According to an ML model of a learned potential, amorphous Sb20Ga11Se69 has a mass per unit volume of 5.0 g/cm3. At the ML-r2SCAN+rVV10 with HSE06 band edges level, Hf incorporated on the Al sublattice in Al2Te3 [C2/m, #12] (in the growth that favours it most) (remark: further charges may be stable) shows a midgap formation energy of 1.2 eV.